Formula  Symmetry  Method  Electron effective mass [electron masses]
monoclinic O4 Sc1 Ta1  P2/c  ML-DFT (r2SCAN)  2.18